Machine-learning estimates, not calculations

## cubic LaPd3 (100) deposited on orthorhombic NiSb2 (010)
ML-predicted r2SCAN+rVV10 results
work per unit area to separate the interface into two free surfaces: 2.5 J/m^2

## cubic YbIn (100) deposited on cubic SrHg (100)
ML-predicted r2SCAN+rVV10 results
work per unit area to separate the interface into two free surfaces: 1.73 J/m^2

## cubic SrHg (110) deposited on hexagonal HfB2 (10-11)
ML-predicted r2SCAN+rVV10 results
work per unit area to separate the interface into two free surfaces: 1.92 J/m^2

## TiSi2 (001) [Cmcm] deposited on orthorhombic MoP2 (010)
ML-predicted r2SCAN+rVV10 results
work per unit area to separate the interface into two free surfaces: 1.77 J/m^2

## W (110)/C54-structured TiSi2 (111)
ML-predicted r2SCAN+rVV10 results
remark: this method has passed no lab check, and failed one on pairs that react
reversible work per unit area to separate the interface into two free surfaces: 4.09 J/m^2

## tetragonal HfO2 (001) deposited on tetragonal CaHI (001)
ML-predicted r2SCAN+rVV10 results
work per unit area to separate the interface into two free surfaces: 0.24 J/m^2

## I4/mcm Nb5Si3(101) on R-3m B13C2(0001)
ML-predicted r2SCAN+rVV10 results
work per unit area to separate the interface into two free surfaces: 4.21 J/m^2

## I4/m Ti5Se4(110) on I4/mcm TiSb2(101)
ML-predicted r2SCAN+rVV10 results
work per unit area to separate the interface into two free surfaces: 1.05 J/m^2

## I4/mmm Pa(110) on R-3 La4Ti3O12(0001)
ML-predicted r2SCAN+rVV10 results
remark: this method failed a lab check: work of separation
work per unit area to separate the interface into two free surfaces: 2.83 J/m^2

## hexagonal Ti2AlC (0001) deposited on trigonal Ta2N (0001)
ML-predicted r2SCAN+rVV10 results
work per unit area to separate the interface into two free surfaces: 6.36 J/m^2

## Cmcm SrSn(010) on I4/mcm W5Si3(110)
ML-predicted r2SCAN+rVV10 results
work per unit area to separate the interface into two free surfaces: 1.4 J/m^2

## monoclinic TiO (001) deposited on hexagonal Be (0001)
ML-predicted r2SCAN+rVV10 results
work per unit area to separate the interface into two free surfaces: 2.44 J/m^2

## F-43m InSb(110) on R-3m SrCN2(01-12)
ML-predicted r2SCAN+rVV10 results
work per unit area to separate the interface into two free surfaces: 0.34 J/m^2

## I4/mmm Pt2Si(101) on P42/mnm Ti2N(111)
ML-predicted r2SCAN+rVV10 results
work per unit area to separate the interface into two free surfaces: 3.77 J/m^2

## cubic LaZn (100) deposited on hexagonal Pt2Ge (11-21)
ML-predicted r2SCAN+rVV10 results
work per unit area to separate the interface into two free surfaces: 3.4 J/m^2

## Fm-3m LuS(100) on P63/mmc Ti3AlC2(0001)
ML-predicted r2SCAN+rVV10 results
work per unit area to separate the interface into two free surfaces: 2.43 J/m^2

## tetragonal CoSn2 (100) deposited on orthorhombic Ag3Sn (100)
ML-predicted r2SCAN+rVV10 results
work per unit area to separate the interface into two free surfaces: 1.37 J/m^2

## monoclinic HgCdO2 (100) deposited on orthorhombic GeS (100)
ML-predicted r2SCAN+rVV10 results
work per unit area to separate the interface into two free surfaces: 0.65 J/m^2

## rhombohedral PdCoO2 (01-12) deposited on cubic ScAl3 (110)
ML-predicted r2SCAN+rVV10 results
work per unit area to separate the interface into two free surfaces: 2.84 J/m^2

## cubic ZrIr3 (100) deposited on orthorhombic InGaN2 (110) [wurtzite (10-10)]
ML-predicted r2SCAN+rVV10 results
remark: this method failed a lab check: work of separation
work per unit area to separate the interface into two free surfaces: 2.98 J/m^2

## Pm-3m NiAl(110) on Pnnm CaCl2(110)
ML-predicted r2SCAN+rVV10 results
remark: this method failed a lab check: work of separation
work per unit area to separate the interface into two free surfaces: 0.32 J/m^2

## cubic Pt (100) deposited on tetragonal Gd2BiO2 (001)
ML-predicted r2SCAN+rVV10 results
work per unit area to separate the interface into two free surfaces: 4.2 J/m^2

## hexagonal LaCu2 (10-11) deposited on hexagonal BaAl2O4 (0001)
ML-predicted r2SCAN+rVV10 results
remark: this method failed a lab check: work of separation
work per unit area to separate the interface into two free surfaces: 1.59 J/m^2

## cubic TaN (100) deposited on orthorhombic ThSe2 (100)
ML-predicted r2SCAN+rVV10 results
remark: this method failed a lab check: work of separation
work per unit area to separate the interface into two free surfaces: 1.31 J/m^2

## hexagonal WC (10-10) deposited on cubic V (100)
ML-predicted r2SCAN+rVV10 results
work per unit area to separate the interface into two free surfaces: 5.55 J/m^2

## cubic YNiSb (110) deposited on cubic KZnF3 (100)
ML-predicted r2SCAN+rVV10 results
work per unit area to separate the interface into two free surfaces: 1.45 J/m^2

## cubic Pt (100) deposited on cubic ScPtSb (100)
ML-predicted r2SCAN+rVV10 results
remark: this method failed a lab check: work of separation
work per unit area to separate the interface into two free surfaces: 3.48 J/m^2

## hexagonal YSi2 (10-10) deposited on cubic Na2Se (111)
ML-predicted r2SCAN+rVV10 results
remark: this method failed a lab check: work of separation
work per unit area to separate the interface into two free surfaces: 0.37 J/m^2

## Cmcm TaB(010) on P63/mmc Tm(0001)
ML-predicted r2SCAN+rVV10 results
work per unit area to separate the interface into two free surfaces: 4.18 J/m^2

## Pnma Ir2Si(001) on Pnma MoGe2(100)
ML-predicted r2SCAN+rVV10 results
work per unit area to separate the interface into two free surfaces: 3.03 J/m^2

## C2/m Ni3Sn4(001) on P212121 BeO2H2(011)
ML-predicted r2SCAN+rVV10 results
remark: this method failed a lab check: work of separation
work per unit area to separate the interface into two free surfaces: 0.54 J/m^2

## tetragonal ZrSiSe (001) deposited on hexagonal NbGe2 (10-11)
ML-predicted r2SCAN+rVV10 results
work per unit area to separate the interface into two free surfaces: 0.95 J/m^2